{"compound": "Fm-3m RbBr(110) on Fm-3m BaF2(111)", "method": "ML-r2SCAN+rVV10 with HSE06 band edges", "valence band offset of RbBr with respect to BaF2 [eV]": 2.4}
{"compound": "LiTi2CO2", "space_group": "P63/mmc", "method": "ML-r2SCAN meta-GGA", "bulk modulus K [GPa]": 170}